Within ML-r²SCAN, Cs$_2$Ir$_5$O$_{10}$ (P$\bar{1}$) is found to have a predicted band gap of 0.0 eV.